- ZnFeV(P2O7)2 in #1: ML-r2SCAN+U bandwidth of spin-wave excitations 3.3 meV